| formula | symmetry | system | theory | remark | result |
|---|---|---|---|---|---|
| Ag2TiSe3 | Imm2 | interstitial Ag | ML-r²SCAN+rVV10 with HSE06 band edges | further charges may be stable | charge-state transition level (+1/0) referenced to the VBM 0.70 eV |
| Ni8Po8SbAs7Rh8 | P-4, No. 81 | - | ML-r²SCAN | - | shear modulus 44.0 GPa |
| NaCl-type iron mononitride | - | (111) face, from the bulk band edges | ML-HSE | - | E_vac − E_VBM 5.94 eV |
| Ca3Ga2(AsO4)4 | P2_1/c, No. 14 | (010) face | ML-r²SCAN | - | E_vac − E_VBM 7.45 eV |
| Mg2AsP | P212121 | - | ML-r²SCAN+rVV10 | - | bulk modulus K 58 GPa |
| BaCa2Al10Co2Ni10 | F-43m, No. 216 | - | ML-r²SCAN | - | bulk modulus K 94 GPa |
| (Pr,Zr)O_x-inserted amorphous SiO2/HfO2 (inserted cations: 75% Pr, 25% Zr) | - | - | ML-r²SCAN | a learned potential made the glass; this method failed a lab check; the HfO2 is largely crystalline | V_th shift -0.493 V |
| MgSiSe glass (atomic ratio Mg:Si:Se = 15:56:29) | - | - | ML-r²SCAN+rVV10 | a learned potential made the glass | per-atom formation energy -0.36 eV atom⁻¹ |
| Cu4HfSe4 | P-43m | - | ML-HSE | - | E_f -0.66 eV atom⁻¹ |
| Nb6BiSb | F4_132, No. 210 | - | ML-r²SCAN | - | predicted band-gap energy 0.00 eV |
| (Sr,In)O_x-inserted amorphous SiO2/HfO2 (inserted cations: 75% Sr, 25% In) | - | - | ML-r²SCAN | a learned potential made the glass; this method failed a lab check; the HfO2 is largely crystalline | V_th shift -0.985 V |
| Ge4PaN4 | P4/nbm, No. 125 | - | ML-HSE | - | predicted band-gap energy 0.00 eV |